Rough figures, taken from calculations and perturbed at random

approximate HSE06 gives a complex of a single H interstitial and Zr on the Hf sublattice at nearest-neighbour separation in HfO2 (Pca21) a binding energy with the Fermi level at the conduction band's bottom of -0.68 eV.

approximate HSE06 gives the nearest-neighbour pair of F at an interstitial site and interstitial F in monoclinic ZrO2 (remark: the host may rearrange around F_i–F_i(0); the host may rearrange around F_i(0); F_i can rearrange into a lower defect) a binding energy (positive if they attract) (F_i(0) + F_i(0) → F_i–F_i(0)) of 1.74 eV.

approximate HSE06 predicts that Ta on Hf's site next to Y on Hf's site in HfZrO4 (Pc) (an ordered alloy) (remark: some electrons of Ta_Hf–Y_Hf(-5) may be the host's own; Ta_Hf–Y_Hf(-5) may not be converged; some electrons of Ta_Hf(-4) may be the host's own) has a binding energy (positive if they attract) (Ta_Hf(-4) + Y_Hf(-1) → Ta_Hf–Y_Hf(-5)) of -0.34 eV.